Rough figures, taken from calculations and perturbed at random.

The approximate r2SCAN data give the vacancy formation energy for Si migration by the vacancy mechanism in Au (Fm-3m, fcc, on Au's site, paired with a vacancy of Au) as 0.36 eV.
Approximate r2SCAN E_bind (positive means attraction) for Si_{Hf}^× + N_{i}^•• ⇌ (Si_{Hf}-N_{i})^•• for a defect pair of N in an interstitial position and a Si dopant on a Hf site in monoclinic HfO2 (remark: N_i can rearrange into a lower defect): about 2.0 eV.
At the approximate HSE06 level, the segregation energy from bulk Si for H as an interstitial at the interface of Ge on Si(110) (1.59×10¹⁴ per cm²) is 0.0 eV.
If you need the highest transition state energy for dopant hopping for the F–vacancy pair moving on the O sublattice in tetragonal SnO (singly positive), approximate r2SCAN gives 1.0 eV.
Our approximate r2SCAN estimate of the grain-boundary segregation free energy ΔG_seg for the Ir(Au) alloy at 800 K is about -0.5 eV.
Estimated relative energy of the most stable configuration found at 5.45 Å separation (q = +2, closest pair set to zero) for Ge on Si's site next to Te on Si's site in diamond cubic Si (Fd-3m) (approximate r2SCAN): about 0.4 eV.
The table lists the approximate r2SCAN minimum segregation energy for the Cu(Si) alloy at 800 K as about -0.4 eV.
